# Machine-learning estimates for materials that may not exist (not first-principles results)

Dy2Er3Tm2AsS8 (space group Cmc21)
functional: ML-DFT (r2SCAN)
ħω_p: 3.30 eV

glassy 80.2SiO2·19.8Sc2O3
functional: ML-DFT (r2SCAN)
remark: a learned potential made the glass
predicted band gap including tail states: 4.32 eV

largely disordered Zn3Ca/a-Al2O3 gate stack, interfacial oxygen 4.5 nm⁻²
functional: ML-DFT (r2SCAN)
remark: a learned potential made the glass; this method failed a lab check
effective gate work function φ_m,eff: 3.68 eV

tetragonal Ba2LaAg2 (space group #127), neutral V_Ba, Ba-rich
functional: ML-DFT (r2SCAN)
ΔE_f: 1.54 eV